Within ML-r2SCAN+rVV10, Cs2YAcS4 (P2/m) (remark: without LO-TO splitting) is found to have a highest-frequency Γ mode without LO–TO splitting of 278 cm⁻¹.
tetragonal Zn2WO5 (I4mm) was studied in ML-r2SCAN (remark: without LO-TO splitting), where its highest-frequency Γ mode without LO–TO splitting equals 957 cm⁻¹.